| formula | space group | case | functional | remark | result |
|---|---|---|---|---|---|
| Co(10-10)–single-layer PtS2 interface | - | - | ML-r2SCAN+rVV10 | - | unrelaxed work of separation 2.1 J/m² |
| AsCaCd | C2/m, monoclinic | - | ML-r²SCAN | - | bulk modulus 47 GPa |
| Nb6SiSb | F4132 | - | ML-r²SCAN | - | shear modulus 81 GPa |
| monolayer GaSe on Ta2Se | - | - | ML-r2SCAN+rVV10 | - | unrelaxed work of separation 0.3 J/m² |
| bilayer Ta4Co2MgSe12 | - | - | ML-r2SCAN+rVV10 | this method failed a lab check | work of separation 0.33 J/m² |
| SrGe2P2 | P42mc | (111) surface | ML-r2SCAN+rVV10 | - | ionization potential 4.3 eV |
| AsMg2P3Si2 | C2, monoclinic | - | ML-HSEsol | - | static dielectric constant 10 |
| Na in Ag at 700 K | - | - | ML-r²SCAN | - | free energy of segregation to grain boundaries -0.2 eV |
| TaSb2(001) (C2/m)/NbSe3(10-1) (P2_1/m) interface | - | - | ML-r2SCAN+rVV10 | this method failed a lab check | work of separation 1.6 J/m² |
| Sn(100) deposited on fluorite-type CaF2(110) | - | - | ML-r2SCAN+rVV10 with HSE06 band edges | - | electron barrier 4.4 eV |
| B6O16Pt2Sr3 | P-1, triclinic | neutral V_B, B-rich regime | ML-r²SCAN | - | formation energy 8.2 eV |
| PuS6Sc2Tl3 | C2/m, monoclinic | - | ML-r²SCAN | - | mean lattice thermal conductivity with one isotope of each element at 300 K by the Boltzmann equation in r2SCAN 1.2 W/(m K) |